# Neural-network predictions

Calculations on Tl(0001)/SrO(110) (rock salt type) with ML-r²SCAN+rVV10 with HSE06 band edges yield an n-type barrier height of 1.55 eV.
Calculations on Zn(0001)/Sc2Si2O7(110) (thortveitite type) with ML-r²SCAN+rVV10 with HSE06 band edges yield an n-type barrier height of 1.71 eV.